Values estimated by a neural network.

[ML-r2SCAN+rVV10] trigonal GeBi₄Te₆S (P3̄m1, no. 164): bulk/shear modulus ratio = 1.5
[ML-r²SCAN] tetragonal RuIr₂Sc₃ (P4/mmm, no. 123): bulk/shear modulus ratio = 2.1
[ML-r2SCAN+rVV10] monoclinic Cr₄SiAsSe₂ (P2/m, no. 10): bulk/shear modulus ratio = 1.6
[ML-r²SCAN] tetragonal Rh₂VTa (P4/mmm, no. 123): bulk/shear modulus ratio = 2.3
[ML-r²SCAN] hexagonal ULa₃O₆Br₃ (P6₃/m, no. 176): bulk/shear modulus ratio = 1.9
[ML-r2SCAN+U] monoclinic CoSeO₄F (C2/c, no. 15): bulk/shear modulus ratio = 1.7
[ML-r²SCAN] orthorhombic AlPr₃Ge₃ (Imm2, no. 44): bulk/shear modulus ratio = 1.5
[ML-r²SCAN] cubic LiPdMn (F4̄3m, no. 216): bulk/shear modulus ratio = 2.8